Task: estimate the ML-r2SCAN+rVV10 result for amorphous Hf48Zr32Ir15La5 oxide (remark: a learned potential made the glass).
Answer: volumetric mass density 7.92 g/cm³

Q: What does ML-HSE06 + SOC give for the CdSe/InAs interface on ZnTe(001) (remark: this method failed a lab check)?
A: The Ev(first layer) - Ev(second layer) is -0.78 eV.

Q: What does ML-r2SCAN+rVV10 give for amorphous Zn41W30La23Sn6 oxide (remark: a learned potential made the glass)?
A: The Young modulus is 68 GPa.

Task: estimate the ML-hybrid DFT (HSE06) result for C_As in Zn2As2O7 (C2/c, No. 15) (remark: further charges may be stable).
Answer: (-1/0) CTL above the VBM 1.19 eV

Task: estimate the ML-r2SCAN on a learned potential's paths result for migration of the sulfur vacancy in CoPd3S (R-3c, No. 167) (path: the easiest).
Answer: activation energy for migration 1.84 eV

Q: What does ML-DFT (r2SCAN) give for Hf6Sb2Te11S (P2/m) (remark: without LO-TO splitting)?
A: The highest-frequency Γ mode without LO–TO splitting is 284 cm-1.

Q: What does ML-r2SCAN on a learned potential's paths give for migration of the tantalum vacancy in Co7TaO12 (P1, No. 1) (ion charge: 2, path: the easiest)?
A: The activation energy for migration is 2.73 eV.

Q: What does an ML model of a learned potential give for amorphous Ge19Sb11Te55Se15?
A: The volumetric mass density is 5.29 g/cm³.

Task: estimate the ML-r2SCAN+U result for Rb2NaVCl6 (R-3m) (remark: without LO-TO splitting).
Answer: highest-frequency Γ mode without LO–TO splitting 335 cm-1

Task: estimate the ML-r2SCAN+rVV10 result for Si3Er2S9 (P63/m, No. 176).
Answer: shear modulus of elasticity 16.1 GPa

Task: estimate the ML-DFT (r2SCAN) result for the (0 0 1) Ni2PtSi4 surface (C2/m, No. 12).
Answer: WF 4.73 eV

Task: estimate the ML-DFT (r2SCAN) result for TaNbMn2 (Fm-3m, No. 225).
Answer: enthalpy of formation -0.06 eV/atom

Q: What does ML-r2SCAN+rVV10 with HSE06 band edges give for a film of Au(111) on zircon-structured ScPO4(100)?
A: The Schottky barrier height for electrons is 2.59 eV.

Q: What does ML-HSE06 + SOC give for the ZnxCd1−xSe (x = 0.5625)/InP interface on InP(001) (remark: this method failed a lab check)?
A: The Ec(second layer) - Ec(first layer) is -0.01 eV.

Q: What does ML-DFT (r2SCAN) give for Mg8BeNi3Te12 (Cmc21) (temperature: 300)?
A: The isotopically pure average lattice thermal conductivity at 300 K (r2SCAN, BTE) is 3.6 W/(m K).

Q: What does ML-r2SCAN+rVV10 give for P12O25 (P21/m)?
A: The shear modulus of elasticity is 30.6 GPa.

Task: estimate the ML-DFT (r2SCAN) result for amorphous Ge18S25Se57 (remark: a learned potential made the glass).
Answer: dielectric constant κ (static) 6.69

Task: estimate the ML-DFT (r2SCAN) result for BaZrGeO5 (C2/c, No. 15).
Answer: electronic part of the relative permittivity (εel) 3.71

Task: estimate the ML-hybrid DFT (HSE06) result for Be_S in Y2BeS4 (Pnma, No. 62) (remark: further charges may be stable).
Answer: (-1/0) CTL above the VBM 3.15 eV

Q: What does ML-DFT (r2SCAN) give for the (0001) Si3As2PPd3Ru6 surface (P3m1, No. 156)?
A: The surface energy per unit area is 1.25 J m⁻².

Task: estimate the ML-r2SCAN+rVV10 result for non-crystalline Si0.8Mg0.13B0.07O0.842N0.662 (remark: a learned potential made the glass).
Answer: Young modulus 139 GPa

Task: estimate the ML-DFT (r2SCAN) result for GeMnF6 (Fm-3m, No. 225).
Answer: shear modulus of elasticity 34.7 GPa

Q: What does ML-DFT (r2SCAN) give for Ca2ZrF8 (I-42m, No. 121)?
A: The bulk modulus B0 is 85 GPa.

Q: What does ML-hybrid DFT (HSE06) give for Cs2SnTeS2 (C2/m, No. 12)?
A: The predicted band gap is 2.66 eV.